monoclinic Rb2SiS3 in C2/m, no. 12 was studied in ML-r2SCAN + spin-orbit coupling, where its conduction spin splitting coefficient α equals 0.0000 eV Å.